Estimates for ideal, clean interfaces

Within estimated r²SCAN+rVV10, a V<sub>6</sub>Si<sub>5</sub>(011)/V<sub>2</sub>MoO<sub>8</sub>(010) stack (remark: this method failed a lab check: work of separation) is found to have a separation work of 2.68 J/m².

a Dy(0001)/Re(0001) stack was studied in estimated r²SCAN+rVV10, where its separation work equals 3.95 J/m².

Within estimated r²SCAN+rVV10, I41md NbP(001) on Im-3 IrAs3(100) (remark: this method failed a lab check: work of separation) is found to have a separation work of 3.22 J/m².

Within estimated r²SCAN+rVV10, a TaSi<sub>2</sub>(10-11)/TlI(010) stack (remark: this method failed a lab check: work of separation) is found to have a separation work of 0.6 J/m².

a LuIr<sub>2</sub>(111)/CaTe(100) stack was studied in estimated r²SCAN+rVV10 (remark: this method failed a lab check: work of separation), where its separation work equals 1.63 J/m².

Within estimated r²SCAN+rVV10, an Er(0001)/NiSi(111) stack is found to have a separation work of 3.89 J/m².

Within estimated r²SCAN+rVV10, Al(001) on ZnO(10−10) (wurtzite structure) (remark: this method failed a lab check: a work of adhesion's change between two substrates) is found to have an ideal work of separation (W<sub>sep</sub>) of 1.77 J/m².

a hexagonal YSi<sub>2</sub>(10-11)/Ga<sub>2</sub>AsP(112) [zincblende (110)] stack was studied in estimated r²SCAN+rVV10 (remark: this method failed a lab check: work of separation), where its separation work equals 1.01 J/m².

Within estimated r²SCAN+rVV10, a film of Cs₂PtCl₆(100) (Fm3̄m) on TeO₃(011̄2) (R3̄c) is found to have a separation work of 0.39 J/m².

a LaZn(110)/MgH<sub>2</sub>(101) stack was studied in estimated r²SCAN+rVV10 (remark: this method failed a lab check: work of separation), where its separation work equals 1.08 J/m².

a Ni<sub>2</sub>In<sub>3</sub>(01-11)/CaSc<sub>2</sub>O<sub>4</sub>(001) stack was studied in estimated r²SCAN+rVV10 (remark: this method failed a lab check: work of separation), where its separation work equals 1.05 J/m².

Fm-3m Yb(111) on C2/m Sc2Si2O7(110) was studied in estimated r²SCAN+rVV10 (remark: this method failed a lab check: work of separation), where its separation work equals 1.1 J/m².